ML estimates for known or invented materials.

We ran ML-r²SCAN on a dilute Sn solute in Re (P63/mmc, no. 194) and found that its solution energy E_sol (elemental solute reference) is 1.31 eV.
When Tl3Mg2MnF9 (I-42m) is calculated with ML-r²SCAN+U, the conduction-band effective mass is 0.53 m0.
We ran ML-r²SCAN+rVV10 on In5KSb5 (R-3m, no. 166) and found that its ΔEf is -0.21 eV/atom.
When Dy2Sn2O7 (Fd-3m) is calculated with ML-r²SCAN (remark: without LO-TO splitting), the maximum zone-center phonon frequency (no LO-TO splitting) is 754 cm^-1.